Estimates for ideal, clean interfaces

| crystal | theory | remark | work of separation [J/m²] |
|---|---|---|---|
| ScPd3(110)/FePd(001) | ML-predicted r2SCAN+rVV10 | - | 4.21 |
| P6/mmm YB2(11-20) on Fm-3m Xe(100) | ML-predicted r2SCAN+rVV10 | this method failed a lab check: work of separation | 0.26 |
| Cu3Ge(001)/Sn(110) | ML-predicted r2SCAN+rVV10 | - | 1.68 |
| I4/m Ti5Te4(100) on Im-3m Cr(111) | ML-predicted r2SCAN+rVV10 | - | 1.82 |
| Fdd2 Ag2O3(110) on P63/mmc WSe2(0001) | ML-predicted r2SCAN+rVV10 | - | 0.82 |
| Ta2C(01-11)/PbBrF(001) | ML-predicted r2SCAN+rVV10 | this method failed a lab check: work of separation | 0.97 |
| P4/mmm MnPt(101) on Fm-3m Rb2O(111) | ML-predicted r2SCAN+rVV10 | this method failed a lab check: work of separation | 0.57 |
| WP2(111)/Al(111) | ML-predicted r2SCAN+rVV10 | - | 2.26 |
| Pt2Si3(0001)/Nb(111) | ML-predicted r2SCAN+rVV10 | - | 4.33 |
| Fm-3m ZrB12(110) on Fm-3m Ag(110) | ML-predicted r2SCAN+rVV10 | - | 2.42 |
| MgCN2(01-12)/BeS(110) | ML-predicted r2SCAN+rVV10 | - | 0.38 |
| Ta2AlC(0001)/ErMg(100) | ML-predicted r2SCAN+rVV10 | - | 3.34 |